ML estimates for known or invented materials.

LuBO<sub>3</sub> [Amm2] | ML-r2SCAN, quasi-harmonic to first order | mean linear thermal expansion coefficient at room temperature from r2SCAN: 4 ppm/°C